# Learned estimates of DFT results for materials that may not exist

| Crystal | Symmetry | Case | Functional | Remark | Result |
|---|---|---|---|---|---|
| ordered Ba₀.₅Sr₀.₅SnN₂ | #129 | substitutional Nb on the Sn site, under the most favorable growth conditions for the defect | ML-r2SCAN with HSE06 band edges | further charges may be stable | formation energy with the Fermi level at midgap 0.13 eV |
| LaLu(BO₃)₂ | #4 | - | ML-r2SCAN | - | static dielectric constant κ 13.6 |
| Ag₂₃RhSnSb₇O₃₂(111̄) surface | #5 | - | ML-r2SCAN | - | surface energy γ 0.73 J/m² |
| KLiU₂S₅ | #140 | - | ML-r2SCAN | - | CBM effective mass 9.3 m₀ |
| Ni3Ru on amorphous ZrO2 | - | - | ML-r2SCAN | a learned potential made the glass | work per unit area to separate the interface without relaxation 1.98 J/m² |
| HfTa₇Nb₈C₁₆ | #2 | - | ML-r2SCAN, quasi-harmonic to first order | - | mean linear thermal expansion coefficient at 300 K from r2SCAN 6.2 ppm/°C |
| hexagonal BeO(101̄0)/cubic CsPbF₃(110) heterojunction | - | - | ML-r2SCAN+rVV10 with HSE06 band edges | - | band offset VBM(BeO) − VBM(CsPbF₃) -2.34 eV |
| cubic ZnS(110)/orthorhombic GeS(100) heterojunction | - | - | ML-r2SCAN+rVV10 with HSE06 band edges | - | band offset VBM(ZnS) − VBM(GeS) -1.37 eV |
| SrCdHf₇O₁₆ | #146 | Hf–Cd exchange defect, charge: 0 | ML-r2SCAN | - | formation energy of a close antisite pair 0.47 eV |
| Zr-Hf-Si-O glass (cation ratio Zr:Hf:Si = 34:34:32) | - | - | ML-r2SCAN+rVV10 | a learned potential made the glass | density (d) 5.72 g/cm³ |
| Au2O3 | Fdd2 | interstitial H | ML-HSE06 | further charges may be stable | (1+/0) level relative to the valence band maximum 1.89 eV |
| ordered CoGa₀.₅Al₀.₅(110) surface | #225 | - | an ML model of the study of adsorption in HSE06 (starting from r2SCAN's structures) | - | adsorption energy E_ads of HCOO calculated with the HSE06 hybrid functional -1.77 eV |
| Cd2InBr5 | I4/mcm | - | ML-r2SCAN+rVV10 | - | valence-band hole effective mass 1.45 m₀ |
| In₅As₃S₃(010) surface | #8 | - | ML-r2SCAN | - | ionization potential 5.72 eV |
| hexagonal ZnO(101̄0)/tetragonal ThOS(001) heterojunction | - | - | ML-r2SCAN+rVV10 with HSE06 band edges | - | band offset VBM(ZnO) − VBM(ThOS) -0.78 eV |
| C₁₂H₈CuIN₂ | #2 | - | ML-r2SCAN | - | estimated band-gap energy 1.21 eV |
| CoNbO₄(100) surface | #109 | - | ML-r2SCAN | - | ionization potential 7.03 eV |
| Ga/AlSb(110) Schottky junction | - | - | ML-r2SCAN | - | interface energy 0.62 J/m² |
| CaHgTi₂O₆ | #137 | - | ML-r2SCAN+rVV10 | - | ΔE_f -2.82 eV per atom |
| Rh | Fm-3m | dilute Au solute | ML-r2SCAN | - | solution enthalpy referenced to the pure solute element 0.79 eV |
| YNi4Mn2 | P42/mnm | Ni migration by the vacancy mechanism, path: the easiest | ML-r2SCAN on a learned potential's paths | - | E_m 0.93 eV |
| Fr2AgTaS4 | Fddd | (012) surface | ML-r2SCAN | - | surface energy γ 0.15 J/m² |
| ordered BaMg₀.₅Zn₀.₅ | #146 | - | ML-r2SCAN | - | bulk modulus B_0 16.5 GPa |
| Sr2PdH4 | Pna21 | - | ML-r2SCAN | without LO-TO splitting | highest-frequency Γ mode without LO–TO splitting 1502 cm-1 |